Estimated by a model fitted to DFT

At the surrogate HSE06 level, a nearest-neighbor pair of an extra, interstitial C atom and Cu at a Ga site in cubic GaAs shows a defect-pair binding energy for Cu_Ga(-1) + C_i(0) → Cu_Ga–C_i(-1) of 0.94 eV.

At the ML-estimated HSE06 level, Al on C's site next to Al on Si's site in 4H-SiC (remark: shallow levels aren't counted) shows an energy of the -1/-2 transition above the valence band top of 2.43 eV.